monoclinic Ca2OBr2(001) in P21/c, #14 was studied in ML-DFT-r2SCAN, where its ionization potential (IP) equals 6.40 eV. cubic Ga7As5Se3(110) in P213, #198 was studied in ML-r2SCAN+rVV10, where its ionization potential (IP) equals 5.53 eV. The (10-12) surface of Ba8PtSn7O24 in P-3m1 was studied in ML-DFT-r2SCAN, where its ionization potential (IP) equals 4.57 eV. Within ML-DFT-r2SCAN, monoclinic SrP2O6(110) in C2/c, #15 is found to have an ionization potential (IP) of 6.87 eV. The (101) facet of orthorhombic ScO(IO3) in Pca21, #29 was studied in ML-r2SCAN+rVV10, where its ionization potential (IP) equals 6.72 eV. rhombohedral AcInH6(11-20) in R-3m, #166 was studied in ML-DFT-r2SCAN, where its ionization potential (IP) equals 5.66 eV. orthorhombic NiAl2O4(100) in Pnma, #62 was studied in ML-r2SCAN+U+rVV10, where its ionization potential (IP) equals 5.55 eV. Within ML-r2SCAN+rVV10, orthorhombic Sr3AlSbP2(100) in P212121, #19 is found to have an ionization potential (IP) of 3.51 eV.